All values below are estimates from a machine-learned model of what the named method would give, not calculations or measurements. Some random noise has been added.

The pair binding energy (neutral pair from neutral constituents, energy cost of separating the pair) obtained with estimated HSE06 hybrid DFT for the complex formed by hafnium at the germanium position and vanadium at the silicon position in zinc blende SiGe (ordered alloy) is about 2.1 eV.
The estimated HSE06 hybrid DFT functional places the complex binding energy (neutral pair from neutral constituents, positive means attraction) for a lanthanum–palladium defect pair (La_{Ge}–Pd_{Ge}) in α-Ge at 1.9 eV.
Here the solute segregation energy (energy with the dopant at its preferred interface site less that with it in the semiconductor) for the Ag interstitial at the interface of Au on Ge(111) (remark: an idealized interface) is given by estimated r2SCAN meta-GGA as about -1.36 eV.
With exchange and correlation described by estimated HSE06 hybrid DFT, the E_bind (neutral pair from neutral constituents, isolated defects minus complex) for As on O's site next to Pd on Sc's site in cubic Sc2O3 (Ia-3) is 2.0 eV.
With the estimated r2SCAN meta-GGA functional, the interface segregation energy for substitutional Se on the Ge site in the interfacial region of Al/Ge(001) (remark: an idealized interface) works out to -1.97 eV.
For a single F interstitial added to the dopant-decorated vacancy C3V in diamond cubic silicon, the trap binding energy (last interstitial only, all species neutral, positive if trapped) at the estimated HSE06 hybrid DFT level of theory is 3.7 eV.
In the case of W(110) deposited over 2.1 S atoms per square nanometre on Ta-terminated tungsten carbide-structured TaN(0001) (remark: not checked against measurements), the impurity-modified work of separation from estimated r2SCAN meta-GGA is 4.48 J/m².
Here the separation energy per unit area (after relaxation, impurity kept on the side that minimizes the energy) for Ni(111) on tetragonal zirconia-structured ZrO<sub>2</sub>(001) with 14.2 atoms of O per square nanometre trapped beneath the film (remark: this method failed a lab check: a work of adhesion's change between two substrates) is given by estimated r2SCAN+rVV10 as 0.87 J/m².
For one N atom in an interstitial position at the interface that Si(111) forms with ErAu (relaxed from COD 1510124) (remark: an idealized interface), we find the estimated r2SCAN meta-GGA segregation energy (minimum dopant energy over interface sites minus its energy within the semiconductor) to be -1.9 eV.
For the Ba_Si–Ni_i complex in Si, the estimated HSE06 hybrid DFT Eb (energy released on pairing) for neutral defects is 2.0 eV.
Question: For YVO<sub>4</sub>(110) coated with Ru(0001), with N at a dose of 2.1e14 cm^-2 at the boundary (remark: this method failed a lab check: a work of adhesion's change between two substrates), what is the interfacial work of separation (both surfaces relaxed, impurity retained by the one that binds it more strongly) in estimated r2SCAN+rVV10? Answer: 1.1 J/m².
In this work, the binding energy (positive if they attract) (between neutral defects) for an iron–selenium defect pair (Fe_Si–Se_Si) in diamond cubic silicon at the estimated HSE06 hybrid DFT level is 2.36 eV.
Entry for Bi(0001)/W-terminated WC(0001) with H at 1.86 monolayer coverage between film and substrate (remark: not checked against measurements): estimated r2SCAN meta-GGA work of separation after relaxation = 0.8 J/m².
